Estimates, from a fitted model

For each compound: ML-estimated electrical resistivity [μΩ cm]; ML-estimated Debye temperature [K]; ML-estimated thermal conductivity λ [W/m·K]; ML-estimated compression modulus [GPa]
Ir₀.₉₉Ge₀.₀₁ = 6.0, 410, 132, 353
Sr₃Rh₄Y₁₃ = 143, 200, 0.89, 44.5
La4C60 = 26.2, 800, 59, 168
Zr6FeAs2 = 115, 350, 10.9, 124
TmZn₂₀Ru₂ (No. 227) = 39.9, 320, 19.6, 104
RbB₆ (No. 221) = 37.3, 780, 39.7, 131
Cr₂SiHf = 151, 440, 7.3, 161
BaCo₂Sb₂ (No. 139) = 82, 250, 10.7, 56